Values estimated by a neural network for real and hypothetical materials.

When trigonal Sr16Mn21Fe3Si32Ru8 (space group P3m1) is calculated with ML-r²SCAN, the shear modulus is 54 GPa. We ran ML-r²SCAN on tetragonal Ca4ScZnInAg5 (space group I4/mmm) and found that its shear modulus is 22 GPa.